Estimates, from a fitted model

For each compound: ML-estimated room-temperature thermal conductivity [W/(m K)]; ML-estimated Debye temperature [K]; ML-estimated formation energy [eV/atom]; ML-estimated microhardness [GPa]
Li2Al2Sb3: 3.30 260 -0.41 2.36
PrErO3: 2.08 400 -3.8 7.5
Hf3Al0.3Si1.7: 15.6 350 -0.78 12.0
La0.81B0.19N: 2.61 370 -1.5 9.0
SrSnP2: 2.88 270 -0.67 4.37
Mg3Ge3Fe2O12: 5.9 630 -2.3 11.4
Na9CdAg3Te6S: 0.56 180 -0.8 0.94
Mg3Al2Si3S12: 1.66 410 -1.3 4.17
Au21Al25: 47.2 270 -0.38 4.95
Sr10Ge9: 5.1 260 -0.64 2.76
AgAl5S8: 2.33 340 -1.2 3.59
Sr4FeN3O: 1.88 320 -1.3 4.74
LaMnBr5: 0.70 170 -1.8 0.72
CrSiSe3: 1.96 260 -0.63 3.04
WF4: 3.84 250 -2.4 4.08
Ca1.008Mg0.984Fe0.005Mn0.0012Ru0.0018C2O6: 5.8 580 -2.4 3.91
tellurium(II) oxide (TeO): 4.32 220 -0.8 2.74
RbMgSb (P4/nmm): 2.95 220 -0.67 1.73
Sb2PdO6: 18.3 470 -1.4 8.8
BaNa2AgSCl3: 0.76 220 -1.8 0.79
CaFeGa: 6.3 290 -0.25 4.25
LaYTe2O: 1.56 220 -2.5 3.02
SmAgSe2: 0.85 210 -1.4 1.35
CsPt: 2.71 110 -0.16 1.16
Na2YLuF8: 3.42 370 -4.0 2.12
Na2ScErF8: 2.96 390 -3.9 2.49
K3Na2TiAlO6: 1.33 420 -2.5 3.78
Cu2Al0.04Ge0.96Se3: 1.57 250 -0.31 2.57
Fe3In10S18: 1.96 260 -0.69 3.02
NaSm(WO4)2: 2.54 320 -2.7 4.50
CuCr0.87Ti1.13Se4: 1.04 260 -0.9 2.95
Sm0.9Yb0.1I3: 0.54 130 -1.6 0.80